# A fitted model's guesses

Task: estimate the ML-r2SCAN meta-GGA result for Pd3Cu on amorphous Al2O3 (remark: a learned potential made the glass; this method failed a lab check).
Answer: eWF 4.94 eV

Q: What does ML-r2SCAN meta-GGA give for MnSm2ZrS6 in R3 (remark: without LO-TO splitting)?
A: The highest-frequency Γ mode without LO–TO splitting is 340 cm^-1.

Q: What does ML-r²SCAN+rVV10 give for an isolated Te solute atom in elemental antimony in R-3m?
A: The enthalpy of dissolution of the solute from its elemental form is -0.04 eV.

Q: What does ML-r2SCAN meta-GGA give for an amorphous SiO2/HfO2 gate stack with 75% Sc–25% Sr oxide dipole layer (remark: a learned potential made the glass; this method failed a lab check; the HfO2 is largely crystalline)?
A: The Vth change is -0.453 V.